# Machine-learning estimates for possibly hypothetical materials (not simulated directly)

compound; symmetry; case; method; remark; result
monoclinic Na₂ScCrS₄; P2/m; missing sodium atom, in the growth environment that most promotes this defect; ML-r²SCAN with HSE06 band edges; further charges may be stable; defect formation energy at mid-gap 0.2 eV
Ru₂Si contact on Ge(001); -; -; ML-r²SCAN with HSE06 band edges; this method failed a lab check; n-type barrier height 0.6 eV
MgNbMn4; F-43m; -; ML-r2SCAN; -; free-carrier plasma frequency 2.1 eV
AlInAs₂(112) [P-4m2] [zincblende (110)]/AlInP₂(100) [P-4m2] [zincblende (110)]; -; -; ML-r²SCAN+rVV10 with HSE06 band edges; -; valence band discontinuity ΔEv (positive if higher in AlInAs₂) 0.5 eV
Sr2GeN2; Cmce; -; ML-r2SCAN; -; free-carrier plasma frequency 0.7 eV
hexagonal Sc₂SiFe₃(20-23) surface; P6/mmm; -; ML-r2SCAN; -; E_vac − EF 3.6 eV
monoclinic Rb₂CaZn₂Se₄; C2/m; -; ML-r²SCAN+rVV10; -; formation enthalpy -1.4 eV per atom
interface of GaSb with AlₓGa₁₋ₓSb (x = 0.4375) on a (001) In₀.₉₃₇₅Ga₀.₀₆₂₅As substrate; -; -; ML-HSE06 + spin-orbit coupling; this method failed a lab check; valence band discontinuity ΔEv (positive if higher in GaSb) 0.2 eV
rhombohedral Mg₂HfZrN₄(10-14) surface; R-3m; -; ML-r2SCAN; -; ionisation energy 4.1 eV
amorphous Sb25Ge8Si8Se59; -; -; ML-HSE06; a learned potential made the glass; predicted electronic gap not counting tail states 2.1 eV
In(101) on Ta3N5(011) (pseudobrookite structure); -; -; ML-r²SCAN+rVV10 with HSE06 band edges; -; n-type barrier height 0.0 eV
Cu(111) on top of Hf-ended orthorhombic perovskite-type SrHfO₃(101); -; -; ML-r²SCAN+rVV10 with HSE06 band edges; -; n-type barrier height 2.7 eV